formula; space group; theory; remark; estimated band gap [eV]
tetragonal Cs₃VCl₇; P4/mbm; ML-r²SCAN+U; -; 0.86
monoclinic Si₃NiPd₁₂Ru₆Pt; C2/m; ML-DFT-r2SCAN; -; 0.00
CaIn4O7; Pmmn; ML-r²SCAN+rVV10; -; 1.65
monoclinic (NH₄)₂MoO₄; C2/m; ML-r²SCAN+rVV10; -; 4.40
triclinic NaAl₆Sb₇Te₈Br₂₄; P1; ML-r²SCAN+rVV10; -; 1.53
monoclinic Sc₁₅PdGe₃₂; Cm; ML-DFT-r2SCAN; -; 0.00
hexagonal Ca₁₁Mn₁₀Ga₆S₂₁O₁₄; P6₃/mmc; ML-DFT-r2SCAN; -; 0.74
monoclinic LaSmSc₄Tl₂S₁₀; P2/m; ML-r²SCAN+rVV10; 4f levels left out; 1.50